formula; method; remark; electron barrier [eV]
NiAs2/AlGaN2 (10-10) interface; ML-r2SCAN with HSE06 band edges; this method failed a lab check; 1.9
NbN/6H-SiC (000-1) interface; ML-r2SCAN with HSE06 band edges; this method failed a lab check; 1.1
TiGa3/InAlAs2 (001) interface; ML-r2SCAN with HSE06 band edges; this method failed a lab check; 0.5
LaB6/AlGaN2 (000-1) interface; ML-r2SCAN with HSE06 band edges; this method failed a lab check; 1.8